Calculated results with some random noise added

[approximate DFT-HSE06] monoclinic HfO2 (P21/c), La on Hf's site (remark: the host may rearrange around La_Hf(+1)): (0/+1) thermodynamic transition level above the valence band edge = 0.86 eV